Calculated results with some random noise added

Formula, Space group, System, Functional, Remark, Migration barrier (in all three dimensions) [eV]
Al2O3, #167, "vacancy-assisted diffusion of substitutional C on O sites, corundum, doubly negative", approximate r2SCAN, At the highest saddle the closed shell isn't the lowest electronic state, 4.78
ZnTe, #216, "S interstitial migration, zinc-blende, doubly negative", approximate HSE06, -, 1.37